{"compound": "Nb2HfC2(103)", "space_group": "Immm", "method": "ML-RPBE", "adsorption energy of H by RPBE [eV]": -0.8}
{"compound": "HgCdSe (Hg fraction 0.3125)/ZnTe heterostructure on Hg0.1875Cd0.8125Se(110)", "method": "ML-HSE06+SOC", "remark": "this method failed a lab check", "hole barrier from the first layer into the second [eV]": -0.5}
{"compound": "CaTlRbBr4", "space_group": "I4mm", "method": "ML-r2SCAN+rVV10", "hole mass [m_e]": 2.9}
{"compound": "tetragonal MnIr(110)/chalcopyrite MgGeAs2(100) contact", "method": "ML-r2SCAN+rVV10 with HSE06 band edges", "remark": "this method failed a lab check", "electron barrier [eV]": 1.0}
{"compound": "SrBaOSe", "space_group": "P6_3mc", "method": "ML-r2SCAN", "mean lattice thermal conductivity with one isotope of each element at 300 K by the Boltzmann equation in r2SCAN [W/(m K)]": 3.2}
{"compound": "CuZn(110)/La2SiO5(−101)", "method": "ML-r2SCAN+rVV10", "remark": "this method failed a lab check", "work of separation [J/m²]": 0.9}
{"compound": "In0.0625Al0.9375As0.9375Sb0.0625/In0.25Al0.6875Ga0.0625As0.875P0.125 heterostructure on GaAs(001)", "method": "ML-HSE06+SOC", "remark": "this method failed a lab check", "hole barrier from the first layer into the second [eV]": 0.0}
{"compound": "Pd2La3", "space_group": "R-3", "system": "neutral missing La atom, La-rich conditions", "method": "ML-r2SCAN", "defect formation energy [eV]": 1.6}